Estimated by a model fitted to DFT

We ran surrogate r²SCAN+rVV10 on a film of PtSn₂(111) on ScSe(100) and found that its ideal work of separation (W_sep) is 1.17 J m⁻².
When a film of Hf₃Al₃C₅(0001) on Po(100) is calculated with surrogate r²SCAN+rVV10, the ideal work of separation (W_sep) is 2.05 J m⁻².
When a film of Zr₃Si(110) on Pd₅B₂(100) is calculated with surrogate r²SCAN+rVV10, the ideal work of separation (W_sep) is 4.16 J m⁻².
We ran surrogate r²SCAN+rVV10 on a film of Cr(100) on rhombohedral GeTe(112̄0) (remark: this method failed a lab check: work of separation) and found that its ideal work of separation (W_sep) is 2.1 J m⁻².
When a film of α-W(111) on SnSb₂Te₄(0001) is calculated with surrogate r²SCAN+rVV10 (remark: this method failed a lab check: work of separation), the ideal work of separation (W_sep) is 2.21 J m⁻².
We ran surrogate r²SCAN+rVV10 on a film of NdSb(100) on Zr₂Si(001) and found that its ideal work of separation (W_sep) is 2.19 J m⁻².
We ran surrogate r²SCAN+rVV10 on Co(0001) on Ti-ended Ti2AlC(0001) (211 MAX structure) (remark: this method has passed no lab check, and failed one on pairs that react) and found that its separation work is 4.83 J m⁻².
When a film of Sc₃InN(111) on LaGaO₃(110) is calculated with surrogate r²SCAN+rVV10 (remark: this method failed a lab check: work of separation), the ideal work of separation (W_sep) is 2.48 J m⁻².
When a film of CoSi₂(110) on hexagonal GaN(112̄0) is calculated with surrogate r²SCAN+rVV10 (remark: this method failed a lab check: work of separation), the ideal work of separation (W_sep) is 2.28 J m⁻².
We ran surrogate r²SCAN+rVV10 on NiAl(110) in contact with SnO2-terminated BaSnO₃(001) (cubic perovskite type) (remark: this method failed a lab check: a work of adhesion's change between two substrates) and found that its separation work is 2.23 J m⁻².
When a film of TmAu(111) on TiSi₂(001) (Fddd) is calculated with surrogate r²SCAN+rVV10, the ideal work of separation (W_sep) is 2.75 J m⁻².
When P63/mmc NiSb(10-10) on I4/mmm WSi2(001) is calculated with surrogate r²SCAN+rVV10, the ideal work of separation (W_sep) is 1.57 J m⁻².
When P-3m1 MgBr2(0001) on Fd-3m Si(110) is calculated with surrogate r²SCAN+rVV10, the ideal work of separation (W_sep) is 0.2 J m⁻².
When a film of Nb₂Se(100) on PdTe(101̄0) is calculated with surrogate r²SCAN+rVV10, the ideal work of separation (W_sep) is 1.24 J m⁻².
When a film of Nb₃B₂(100) on CaAg(001) is calculated with surrogate r²SCAN+rVV10, the ideal work of separation (W_sep) is 2.14 J m⁻².
When a film of TiRu(111) on GdAlO₃(100) is calculated with surrogate r²SCAN+rVV10 (remark: this method failed a lab check: work of separation), the ideal work of separation (W_sep) is 2.41 J m⁻².